Machine-learning estimates for possibly hypothetical materials (not calculations)

When ScLaO3(001) in I4/mcm is calculated with an ML model of the study of adsorption in HSE06 (starting from r2SCAN's structures), the adsorption energy of OH by HSE06 is 0.90 eV.
When a dilute Mg solute in fcc Au is calculated with ML-r2SCAN meta-GGA, the heat of solution from its element is -1.63 eV.
We ran ML-r2SCAN meta-GGA on Ag8ZnSr4 in Pmm2 and found that its formation energy is -0.23 eV/atom.
We ran ML-r2SCAN meta-GGA on Sc4CO3 in P2/c and found that its plasma frequency is 4.93 eV.
We ran ML-r2SCAN+rVV10 on InCo2AgTe6 in P1 and found that its formation energy is -0.13 eV/atom.
We ran ML-r2SCAN meta-GGA on PdZrAs(031) in Pmmn and found that its surface energy is 1.40 J/m2.
When WMoAl5CaN2O10 in C222_1 is calculated with ML-r2SCAN meta-GGA, the static dielectric constant is 10.8.
We ran ML-HSE06+D3 on Sm4Ge3S12 in R3c and found that its electronic permittivity is 6.46.
We ran ML-r2SCAN meta-GGA on CeTaTi2Ni12 in Pmm2 and found that its plasma frequency is 2.37 eV.
We ran ML-r2SCAN+rVV10 on In2ZnSe4 in I-42m and found that its bulk modulus is 38.4 GPa.
When HgAg2SiSe3S in Pmn2_1 is calculated with ML-r2SCAN meta-GGA, the electronic permittivity by r2SCAN is 7.96.
When RaMn2F6 in P-31m is calculated with ML-HSE06 hybrid DFT, the electronic permittivity is 2.14.